# Approximate values from a learned model for possibly hypothetical materials (not calculations)

Within ML-r2SCAN+U, cubic Al3O12V4 (Im-3) is found to have a reflectance (650 nm) of 13.9 %.
monoclinic Ag9GaMg3 (C2/m) was studied in ML-r²SCAN, where its reflectance (650 nm) equals 82.3 %.
orthorhombic InRh3Zn2 (Cmmm) was studied in ML-r²SCAN, where its reflectance (650 nm) equals 51.4 %.
Within ML-r²SCAN, tetragonal CoFe3Zn2 (P4/mmm) is found to have a reflectance (650 nm) of 60.1 %.
tetragonal TaZr3 (P4/mmm) was studied in ML-r²SCAN, where its reflectance (650 nm) equals 61.1 %.
Within ML-r²SCAN, Y10Sc6Si5Te11 (Cmcm) is found to have a reflectance (650 nm) of 36.0 %.
tetragonal BaCuGa6 (P4/mmm) was studied in ML-r²SCAN, where its reflectance (650 nm) equals 57.6 %.
Within ML-r²SCAN, tetragonal Al3Ca2Cu4In (P-4m2) is found to have a reflectance (650 nm) of 74.5 %.